# Machine-learning estimates for real and hypothetical materials

When Ag3 As1 S8 Se1 Te3 (#35) (T/K = 300) is calculated with ML-r²SCAN+rVV10, the isotopically pure κ_ph is 0.46 W/(m·K).

We ran ML-r²SCAN on Al5 Li1 S8 (#216) and found that its average LTC at 300 K excluding isotope scattering, from r2SCAN Boltzmann transport calculations is 9.7 W/(m·K).

We ran ML-r²SCAN+rVV10 on C14H17N3O4 (#2) (T/K = 300) and found that its isotopically pure κ_ph is 1.60 W/(m·K).

When As2 O7 Pb2 (#12) (temperature: 300) is calculated with ML-r²SCAN, the average LTC at 300 K excluding isotope scattering, from r2SCAN Boltzmann transport calculations is 1.14 W/(m·K).

When Cd1 Hg1 Mg2 S4 (#121) is calculated with ML-r²SCAN+rVV10, the average LTC at 300 K excluding isotope scattering, from r2SCAN Boltzmann transport calculations is 3.20 W/(m·K).

When As1 Ga1 Mg2 N4 (#31) is calculated with ML-r²SCAN, the average LTC at 300 K excluding isotope scattering, from r2SCAN Boltzmann transport calculations is 60 W/(m·K).

When Al1 Cu1 Mg1 S4 Ti1 (#82) (temperature: 300) is calculated with ML-r²SCAN, the average LTC at 300 K excluding isotope scattering, from r2SCAN Boltzmann transport calculations is 5.9 W/(m·K).

When Na1 O2 Tb1 (#141) (T/K = 300) is calculated with ML-r²SCAN, the isotopically pure κ_ph is 6.8 W/(m·K).

We ran ML-r²SCAN on As4 Co2 Ge1 Mg3 O16 (#15) (temperature: 300) and found that its average LTC at 300 K excluding isotope scattering, from r2SCAN Boltzmann transport calculations is 5.7 W/(m·K).

We ran ML-r²SCAN on Ca1 F1 Na2 O4 (#4) (T/K = 300) and found that its isotopically pure κ_ph is 2.13 W/(m·K).

We ran ML-r²SCAN+rVV10 on In1 La1 S3 Se1 Sr1 (#62) (T/K = 300) and found that its isotopically pure κ_ph is 1.37 W/(m·K).

We ran ML-r²SCAN on O8 Ti1 Zn6 (#225) (T/K = 300) and found that its isotopically pure κ_ph is 4.2 W/(m·K).

We ran ML-r²SCAN+U on Fe4 La3 O12 Y1 (#6) (T/K = 300) and found that its isotopically pure κ_ph is 4.5 W/(m·K).

When K5LiIn2NHS5 (P1) (at 300 K) is calculated with ML-r²SCAN, the isotopically pure κ_ph is 0.70 W/(m·K).

When Ca1 Na1 O2 (#59) (T/K = 300) is calculated with ML-r²SCAN+U, the isotopically pure κ_ph is 6.4 W/(m·K).

When K3 S3 Sb1 (#198) (T/K = 300) is calculated with ML-r²SCAN+rVV10, the isotopically pure κ_ph is 0.52 W/(m·K).